Formula	Symmetry	Method	Remark	Result
Sc3Ir2Ag	P4/mmm	ML-DFT (r2SCAN)	-	A^U 0.224
Mn₅Si₃ contact to Ge(001)	-	ML-r²SCAN with HSE06 band edges	this method failed a lab check	Schottky barrier Φp 0.11 eV